Learned estimates of DFT results for known or invented materials (not first-principles results).

[ML-DFT-r2SCAN] Sr8CaSn7O16 (P31m): electronic permittivity by r2SCAN = 4.56
[ML-r²SCAN and r²SCAN+rVV10] tungsten difluoride dioxide (Cmcm): electronic permittivity = 3.49
[ML-DFT-HSE06] CsAg(NO3)2 (Aem2): electronic permittivity = 2.45
[ML-DFT-r2SCAN] CaTe2O5 (Pbcn): electronic permittivity = 3.67